Surrogate-model predictions

At the ML-predicted r²SCAN+rVV10 level, the Mo(111)/Cr2O3(0001) interface (remark: this method failed a lab check: work of separation) shows an ideal work of separation of 3 J m-2.
According to ML-predicted r²SCAN+rVV10, Al(001) on W-terminated tungsten carbide-structured WC(0001) (remark: this method has passed no lab check, and failed one on pairs that react) has an ideal work of separation of 4.2 J m-2.
According to ML-predicted r²SCAN+rVV10, Fm-3m ScS(100) on Fd-3m LaRh2(110) has an ideal work of separation of 2.4 J m-2.
At the ML-predicted r²SCAN+rVV10 level, the SrS(100)/cubic GeTe(110) interface shows an ideal work of separation of 0.4 J m-2.